Estimates, from a fitted model

# ML-estimated highest optical phonon frequency [THz]
Ho0.8Ce0.2VO4 is 27
NaSTiN is 20
Zn₀.₅₂Mn₂.₄₈O₄ is 20
Ca₂NO₃Br is 37
Cu₃PO₄F₃ is 35
Mg₃CaGeN₄ is 23
Cu₃Rb₂F₈ is 16
VSe₀.₉S₀.₁O₄ is 30